interface between Ca(111) and CaZrO₃(001)
functional: ML-r²SCAN+rVV10 with HSE06 band edges
electron barrier: 0.72 eV